Neural-network predictions for known or invented materials (not calculations):

GaAs1−xSbx (x = 0.625)/AlAs1−xSbx (x = 0.125) grown on Si0.25Ge0.75(001)
functional: ML-HSE06 + spin-orbit coupling
remark: this method failed a lab check
conduction band discontinuity ΔE_c (positive if higher in AlAs0.875Sb0.125): -0.21 eV

In0.125Al0.5Ga0.375As/MgS0.3125Se0.6875 on GaAs(110)
functional: ML-HSE06 + spin-orbit coupling
remark: this method failed a lab check
conduction band discontinuity ΔE_c (positive if higher in MgS0.3125Se0.6875): 0.01 eV

AlxGa1−xP (x = 0.0625)/Al0.75Ga0.25As0.125P0.875 grown on AlAs0.0625P0.9375(001)
functional: ML-HSE06 + spin-orbit coupling
remark: this method failed a lab check
conduction band discontinuity ΔE_c (positive if higher in Al0.75Ga0.25As0.125P0.875): -0.34 eV

AlAs1−xSbx (x = 0.0625)/Si1−xGex (x = 0.21875) grown on Si(001)
functional: ML-HSE06 + spin-orbit coupling
remark: this method failed a lab check
conduction band discontinuity ΔE_c (positive if higher in Si0.78125Ge0.21875): -0.01 eV

Hg0.25Cd0.6875Mg0.0625Te/AlSb grown on InSb(110)
functional: ML-HSE06 + spin-orbit coupling
remark: this method failed a lab check
conduction band discontinuity ΔE_c (positive if higher in AlSb): 0.49 eV

In0.125Al0.8125Ga0.0625N/CdxZn1−xO (x = 0.0625) grown on GaN(0001)
functional: ML-HSE06 + spin-orbit coupling
remark: this method failed a lab check
conduction band discontinuity ΔE_c (positive if higher in Cd0.0625Zn0.9375O): -1.11 eV

MgS/GaAs1−xSbx (x = 0.875) grown on GaAs(001)
functional: ML-HSE06 + spin-orbit coupling
remark: this method failed a lab check
conduction band discontinuity ΔE_c (positive if higher in GaAs0.125Sb0.875): -0.42 eV

GaSb/AlAs0.375Sb0.625 on In0.875Al0.125As(001)
functional: ML-HSE06 + spin-orbit coupling
remark: this method failed a lab check
conduction band discontinuity ΔE_c (positive if higher in AlAs0.375Sb0.625): 0.11 eV

Ge/Al0.5Ga0.5P0.625Sb0.375 on Si0.25Ge0.75(110)
functional: ML-HSE06 + spin-orbit coupling
remark: this method failed a lab check
conduction band discontinuity ΔE_c (positive if higher in Al0.5Ga0.5P0.625Sb0.375): -0.06 eV

InxAl1−xAs (x = 0.6875)/In0.25Al0.1875Ga0.5625Sb grown on GaSb(001)
functional: ML-HSE06 + spin-orbit coupling
remark: this method failed a lab check
conduction band discontinuity ΔE_c (positive if higher in In0.25Al0.1875Ga0.5625Sb): 0.64 eV

Al0.1875Ga0.8125P0.875Sb0.125/InxAl1−xP (x = 0.8125) grown on In0.3125Ga0.6875P(001)
functional: ML-HSE06 + spin-orbit coupling
remark: this method failed a lab check
conduction band discontinuity ΔE_c (positive if higher in In0.8125Al0.1875P): -0.04 eV

ZnSe/AlxGa1−xAs (x = 0.875) grown on GaAs(001)
functional: ML-HSE06 + spin-orbit coupling
remark: this method failed a lab check
conduction band discontinuity ΔE_c (positive if higher in Al0.875Ga0.125As): 0.19 eV

Si1−xGex (x = 0.78125)/Si1−xGex (x = 0.75) grown on In0.25Ga0.75As(110)
functional: ML-HSE06 + spin-orbit coupling
remark: this method failed a lab check
conduction band discontinuity ΔE_c (positive if higher in Si0.25Ge0.75): 0.01 eV

AlAs/GaAs1−xSbx (x = 0.1875) grown on GaAs(110)
functional: ML-HSE06 + spin-orbit coupling
remark: this method failed a lab check
conduction band discontinuity ΔE_c (positive if higher in GaAs0.8125Sb0.1875): -0.03 eV

ZnxCd1−xSe (x = 0.1875)/ZnxMg1−xTe (x = 0.375) grown on InP(110)
functional: ML-HSE06 + spin-orbit coupling
remark: this method failed a lab check
conduction band discontinuity ΔE_c (positive if higher in Zn0.375Mg0.625Te): 1.24 eV

Cd0.4375Mg0.5625S0.5Se0.5/In0.0625Al0.9375As on Ge(110)
functional: ML-HSE06 + spin-orbit coupling
remark: this method failed a lab check
conduction band discontinuity ΔE_c (positive if higher in In0.0625Al0.9375As): 0.36 eV